Within ML-r2SCAN+rVV10, the (001) surface of K2CaZn2Se4 (space group C2/m) is found to have an ionization potential (IP) of 3.11 eV.
Within ML-r2SCAN meta-GGA, the (010) surface of RbCu2VTeS3 (space group Ama2) is found to have an ionization potential (IP) of 4.16 eV.
Within ML-r2SCAN meta-GGA, the (101) surface of orthorhombic AgIn3O5 (space group Pnma, No. 62) is found to have an ionization potential (IP) of 5.68 eV.
Within ML-r2SCAN meta-GGA, the (11-20) surface of trigonal CoGeMn2Pb6S12 (space group P3m1, No. 156) is found to have an ionization potential (IP) of 4.88 eV.
Within ML-r2SCAN meta-GGA, the (0001) surface of trigonal HfN4Si2 (space group P-3m1, No. 164) is found to have an ionization potential (IP) of 6.58 eV.
Within ML-r2SCAN+U, the (010) surface of NiSn2O5 (space group Cc) is found to have an ionization potential (IP) of 6.57 eV.
Within ML-r2SCAN+U, the (01-12) surface of rhombohedral AlF3 (space group R-3c, No. 167) is found to have an ionization potential (IP) of 10.14 eV.
Within ML-r2SCAN+U+rVV10, the (001) surface of tetragonal K2La2O10Ti3 (space group I4/mmm, No. 139) is found to have an ionization potential (IP) of 4.30 eV.
The (01-1) surface of triclinic FeK6Si8 (space group P-1, No. 2) was studied in ML-r2SCAN meta-GGA, where its ionization potential (IP) equals 2.20 eV.
The (10-17) surface of rhombohedral CGa2N2Si (space group R3m, No. 160) was studied in ML-r2SCAN meta-GGA, where its ionization potential (IP) equals 5.35 eV.
The (42-1) surface of monoclinic Al2GaN3 (space group Cm, No. 8) was studied in ML-r2SCAN meta-GGA, where its ionization potential (IP) equals 5.83 eV.
The (001) surface of Cu5As2O10 (space group P-1) was studied in ML-r2SCAN+U+rVV10, where its ionization potential (IP) equals 7.08 eV.
Within ML-r2SCAN meta-GGA, the (11-20) surface of rhombohedral AsCuGeS (space group R3m, No. 160) is found to have an ionization potential (IP) of 5.00 eV.
Within ML-r2SCAN+U, the (102) surface of tetragonal NpO6W (space group P4, No. 75) is found to have an ionization potential (IP) of 7.59 eV.
The (100) surface of orthorhombic FOP (space group P2_12_12_1, No. 19) was studied in ML-r2SCAN+rVV10, where its ionization potential (IP) equals 6.58 eV.
The (001) surface of triclinic Fe2O5Se (space group P-1, No. 2) was studied in ML-r2SCAN+U, where its ionization potential (IP) equals 5.81 eV.
The (010) surface of orthorhombic N3NaTi2 (space group Immm, No. 71) was studied in ML-r2SCAN meta-GGA, where its ionization potential (IP) equals 4.29 eV.
Within ML-r2SCAN+rVV10, the (001) surface of MgGeTe3 (space group C2/m) is found to have an ionization potential (IP) of 5.45 eV.
The (110) surface of tetragonal Na2O8V3 (space group P4bm, No. 100) was studied in ML-r2SCAN+U+rVV10, where its ionization potential (IP) equals 5.55 eV.
The (100) surface of TmY3Se3S3 (space group I213) was studied in ML-r2SCAN+rVV10 (remark: 4f levels left out), where its ionization potential (IP) equals 5.63 eV.
The (101) surface of tetragonal H4PtRb2 (space group P4_2/mnm, No. 136) was studied in ML-r2SCAN meta-GGA, where its ionization potential (IP) equals 4.29 eV.
Within ML-r2SCAN meta-GGA, the (010) surface of orthorhombic GeLi2S4Zn (space group Pmn2_1, No. 31) is found to have an ionization potential (IP) of 6.04 eV.
The (10-11) surface of trigonal Ba2NiO6Pt (space group P-3m1, No. 164) was studied in ML-r2SCAN meta-GGA, where its ionization potential (IP) equals 3.95 eV.
Within ML-r2SCAN meta-GGA, the (10-14) surface of LiNpO3 (space group R-3c) is found to have an ionization potential (IP) of 5.14 eV.
The (001) surface of Ti2Ta2O9 (space group Cmmm) was studied in ML-r2SCAN meta-GGA, where its ionization potential (IP) equals 7.25 eV.
Within ML-DFT (PBEsol), the (011) surface of monoclinic Cr2CuH2O8 (space group P2_1/c, No. 14) is found to have an ionization potential (IP) of 8.11 eV.
Within ML-r2SCAN meta-GGA, the (110) surface of tetragonal AgInS2 (space group I-42d, No. 122) is found to have an ionization potential (IP) of 6.07 eV.
Within ML-r2SCAN+rVV10, the (110) surface of orthorhombic AuInSe2 (space group Fdd2, No. 43) is found to have an ionization potential (IP) of 5.90 eV.
Within ML-r2SCAN meta-GGA, the (103) surface of triclinic O3TiZn (space group P-1, No. 2) is found to have an ionization potential (IP) of 7.16 eV.
The (001) surface of tetragonal CdInLiP2 (space group P-4m2, No. 115) was studied in ML-r2SCAN meta-GGA, where its ionization potential (IP) equals 4.19 eV.
Within ML-r2SCAN meta-GGA, the (130) surface of orthorhombic AlNa3P2 (space group Ibam, No. 72) is found to have an ionization potential (IP) of 2.95 eV.
Within ML-r2SCAN meta-GGA, the (111) surface of SrGaH5 (space group Pbcm) is found to have an ionization potential (IP) of 5.80 eV.